trigonal Be6Ac2Si3O15 (space group P31m) by ML-HSE06, on the structure from r²SCAN -> high-frequency dielectric constant (HSE06) 3.07
LiAlGaF7 (space group C2/m) by ML-hybrid DFT (HSE06) -> high-frequency relative permittivity 1.98
monoclinic EuRb2H4 (space group P21/c) by ML-DFT (r2SCAN) -> high-frequency relative permittivity 3.56
monoclinic MgNa4TeO6 (space group C2) by ML-DFT (r2SCAN) -> high-frequency relative permittivity 2.90
orthorhombic BiN2F5 (space group Immm) by ML-hybrid DFT (HSE06) -> high-frequency relative permittivity 2.01
monoclinic HgFe2As2O10I2 (space group P21/c) by ML-HSE06, on the structure from r²SCAN+U -> high-frequency dielectric constant (HSE06) 4.17
monoclinic V4NbTa3O20 (space group Pm) by ML-DFT (r2SCAN) -> high-frequency dielectric constant ε_∞ (r2SCAN) 4.49
La2CuPoI10 (space group R-3) by ML-DFT (r2SCAN) -> high-frequency dielectric constant ε_∞ (r2SCAN) 5.50
monoclinic Mn3Si2O9 (space group Cm) by ML-hybrid DFT (HSE06) -> high-frequency relative permittivity 3.72
hexagonal Ti3ThRb2O9 (space group P63/m) by ML-DFT (r2SCAN) -> high-frequency relative permittivity 3.88
orthorhombic InCu3S3 (space group P212121) by ML-DFT (r2SCAN) -> high-frequency dielectric constant ε_∞ (r2SCAN) 10.0
tetragonal FeMn2F6 (space group P42/mnm) by ML-hybrid DFT (HSE06) -> high-frequency relative permittivity 2.32
orthorhombic ZnSmCsTe3 (space group Cmcm) by ML-DFT (r2SCAN) -> high-frequency dielectric constant ε_∞ (r2SCAN) 6.08
C8H8I2 (space group P21/c) by ML-DFT (r2SCAN) -> high-frequency dielectric constant ε_∞ (r2SCAN) 3.41
Na3Li3Y4O9 (space group P2/m) by ML-hybrid DFT (HSE06) -> high-frequency relative permittivity 3.15
Pb2Mg(BO3)2 (space group C2/c) by ML-hybrid DFT (HSE06) -> high-frequency relative permittivity 4.07
triclinic SnCaSe2 (space group P-1) by ML-DFT (r2SCAN) -> high-frequency dielectric constant ε_∞ (r2SCAN) 10.3
rhombohedral As3AlS6 (space group R3m) by ML-hybrid DFT (HSE06) -> high-frequency relative permittivity 10.9
cubic Nd2Sr3Ge3O12 (space group Ia-3d) by ML-DFT (r2SCAN) -> high-frequency relative permittivity 3.42
orthorhombic VCuK2Se4 (space group Fddd) by ML-DFT (r2SCAN) -> high-frequency relative permittivity 5.61
Na2Zr4O9 (space group C2/m) by ML-DFT (r2SCAN) -> high-frequency relative permittivity 3.61
rhombohedral Be2GeON2 (space group R-3) by ML-r²SCAN0 -> high-frequency relative permittivity 3.77
orthorhombic ZrHfLiN3 (space group Aem2) by ML-r²SCAN and HSE06 -> high-frequency relative permittivity 7.52
orthorhombic CuNa2P (space group Cmcm) by ML-DFT (r2SCAN) -> high-frequency dielectric constant ε_∞ (r2SCAN) 8.5